Predictions of a model fitted to DFT for materials that may not exist.

Crystal	Symmetry	Case	Theory	Remark	Result
RuZr on amorphous HfO2 with 2 O/nm² between them	-	-	ML-DFT (r2SCAN)	a learned potential made the glass	unrelaxed work of separation 3.65 J/m²
CdFeMo2O8	C2/m	-	ML-r2SCAN+U	-	hole mass 16.8 m_e
Cu₄Zn₂Al₂La₂Ca₅(010) surface	No. 38	-	ML-r2SCAN+rVV10	-	surface energy 0.87 J/m2
strontium thorate	No. 62	Thᵢ center	ML-r2SCAN with HSE06 band edges	further charges may be stable	transition level above valence band (+1/0) 5.02 eV
P-3m1 Ho2O2Se(0001) on R-3m YOF(01-12), fit 2	-	-	ML-r2SCAN+rVV10 with HSE06 band edges	4f levels left out	valence offset (film less substrate) 2.84 eV
Sc₂SrSi₃O₁₀	No. 11	at 300 kelvin	ML-DFT (r2SCAN)	-	isotopically pure lattice thermal conductivity 5.0 W/(m K)
Fm-3m Al(100) on R-3m Bi4Te3(10-11), fit 2	-	-	ML-r2SCAN+rVV10 with HSE06 band edges	this method failed a lab check	electron barrier 0.00 eV
gallium in copper at 650 K	-	-	ML-DFT (r2SCAN)	-	free energy of segregation to grain boundaries -0.23 eV
CdCu₂SiSeS₃	No. 8	N(Se) center, at the defect's most favorable μ limit	ML-r2SCAN with HSE06 band edges	further charges may be stable	formation energy with Fermi level in mid gap 2.55 eV
TlErS₂(0001) [R3̄m]/Ba₂NF(011̄2) [R3̄m]	-	-	ML-r2SCAN+rVV10	this method failed a lab check	work of separation 0.52 J/m²
SrMoO4	I41/a	interstitial Sr	ML-DD-RSH-CAM	further charges may be stable	transition level above valence band (+1/0) 5.66 eV
Fe₂U₂C₃(311̄) surface	No. 12	-	ML-DFT (r2SCAN)	-	surface energy 1.57 J/m2